Approximate values from a learned model for real and hypothetical materials (not first-principles results)

[ML-r²SCAN] RbAlP2O7 [P-1]: bulk modulus B = 61 GPa
[ML-r²SCAN] diamond(110) covered by PdSn: interfacial energy = 4.6 J m⁻²